Read every value below as a machine-learned estimate of what the stated method would give, not as a calculation or measurement. Some random noise has been added.

The ML-predicted DFT (r2SCAN) prediction for the interfacial work of separation (both surfaces relaxed, impurity retained by the one that binds it more strongly) of the Al(001)/C54-structured TiSi₂(111) junction incorporating a sheet density of 1.3e15 O atoms per cm² (remark: not checked against measurements) is 0.3 J/m².
In the case of the F interstitial at the interface of Yb₃Ge₅ (AlB2 type with ordered vacancies) on Si(111) (remark: an idealized interface), the bulk-to-interface segregation energy from ML-predicted DFT (r2SCAN) is about -2.8 eV.
In the ML-predicted hybrid DFT (HSE06) description of an extra Li atom between lattice sites held at a monovacancy with three B substituted in its first shell in Si, the interstitial trapping energy (energy before capture minus energy after, neutral charge states throughout) is 1.94 eV.
For reference, the ML-predicted DFT (r2SCAN) segregation energy (best interface site versus semiconductor bulk, negative values favour pile-up) for a substitutional Ga atom at the Si(110) face beneath a layer of ScAg (remark: an idealized interface) is -0.7 eV.
The ML-predicted hybrid DFT (HSE06) number for the association energy (positive = bound) for neutral defects of vanadium on Si's site next to interstitial Zr in diamond cubic Si (Fd-3m) is about 2.02 eV.
For the binding energy of the complex for neutral defects (positive = bound) for the H_i–Pd_i complex in tetragonal strontium titanium oxide, the ML-predicted hybrid DFT (HSE06) value is about 0.85 eV.
At the ML-predicted DFT (r2SCAN) level, the interfacial dopant segregation energy for a single Li interstitial located at the Si(100)/ZrCr₂ boundary (remark: an idealized interface) is about -0.9 eV.
We consider a defect pair of a substitutional germanium impurity and a substitutional chlorine impurity in Si, for which the ML-predicted hybrid DFT (HSE06) binding energy E_b (neutral pair from neutral constituents, positive means attraction) is 0.4 eV.
The ML-predicted hybrid DFT (HSE06) result for the binding energy (positive if they attract) (between neutral defects) of the bismuth-calcium pair ($\mathrm{Bi_{O}}$–$\mathrm{Ca_{Zr}}$) in monoclinic ZrO$_{2}$ (P2$_{1}$/c) is 3.1 eV.
We report the ML-predicted hybrid DFT (HSE06) binding energy (positive if they attract) (between neutral defects) for Al on B's site next to H on As's site in cubic BAs (F-43m) as 1.78 eV.
The binding energy of the complex (positive means attraction) for neutral pair from neutral constituents obtained with ML-predicted hybrid DFT (HSE06) for Bi on O's site next to interstitial Na in cubic Sc2O3 (Ia-3) is 2.88 eV.
If you need the work of separation (relaxed separated slabs minus the joined interface, per unit area, with the impurity on its preferred side) for Sb(0001) deposited over Cl at 1.00 monolayer coverage on Nb-terminated NbB₂(0001) (remark: this method has passed no lab check, and failed one on pairs that react), ML-predicted r2SCAN+rVV10 gives about 0.6 J/m².
Modelling a germanium–tungsten defect pair (Ge_Si–W_Si) in Si-I with ML-predicted hybrid DFT (HSE06), one finds that the E_bind for neutral pair from neutral constituents (positive if bound) is about 0.6 eV.
What does ML-predicted r2SCAN+rVV10 give for the work of adhesion (energy per area to part the interface into relaxed surfaces, leaving the impurity where the energy is lower) of the interface between Al₃Sc(111) and NbB(010) containing C at a dose of 1.3e15 cm^-2 (remark: this method has passed no lab check, and failed one on pairs that react)? 3.06 J/m².
Modelling an interface between Hf₂Au and Si(110) containing an interstitial Li atom (remark: an idealized interface) with ML-predicted DFT (r2SCAN), one finds that the segregation energy (final minus initial energy as the dopant leaves the semiconductor interior for the best interface site) is -0.9 eV.
Next is Se occupying one Si site located at the Si(110)/Ca boundary (remark: an idealized interface), where ML-predicted DFT (r2SCAN) puts the energy of segregation (dopant at the optimal interface site minus dopant in the semiconductor) at -2.04 eV.
In this work, the binding energy (positive if they attract) (between neutral defects) for a fluorine-on-oxygen substitution complexed with a vanadium interstitial in alpha-quartz SiO2 at the ML-predicted hybrid DFT (HSE06) level is 0.4 eV.
Our ML-predicted DFT (r2SCAN) estimate of the interfacial work of separation (both surfaces relaxed, impurity retained by the one that binds it more strongly) for SnO2-terminated BaSnO₃(001) covered first with an amount of O equivalent to 2/3 ML and then with Tl(0001) (remark: not checked against measurements) is 0.6 J/m².
